This document contains no calculations or measurements, only machine-learned estimates of what each named method would give. Some random noise has been added.

The segregation energy (final minus initial energy as the dopant leaves the semiconductor interior for the best interface site) that ML-r2SCAN assigns to Bi at a site normally held by Si at the junction of RhGa and Si(001) (remark: an idealized interface) is -1.4 eV.
Based on ML-HSE06, the defect-pair binding energy (all species neutral, positive for attraction) for substitutional Mo on the W site next to the Pt_W substitutional defect in bulk 2H-WSe2 is estimated at 0.49 eV.
Note that the ML-HSE06 binding energy (neutral pair relative to its separate neutral parts, positive if bound) for SiGe, ordered as zinc blende (the real alloy is random) containing Ga substituting for Ge and a single S atom replacing Si as nearest neighbours is 1.9 eV.
System: the vacancy-dopant cluster MgSV in silicon (remark: all defects neutral); functional: ML-HSE06; total vacancy-dopant binding energy: 5.5 eV.
Here the binding energy (separated minus paired, all defects neutral) for a defect pair in GaP (F-43m) with a single Ga vacancy next to an extra Fe atom between lattice sites is given by ML-HSE06 as about 4.41 eV.
The predicted best-site segregation energy for S substituting for Si placed at the LaSn3-on-Si(110) interface (remark: an idealized interface), using ML-r2SCAN, is -2.8 eV.
Within the ML-HSE06 approximation, the neutral-pair binding energy for the Hf interstitial captured by a vacancy on the O sublattice in ZnO takes the value about 1.0 eV.
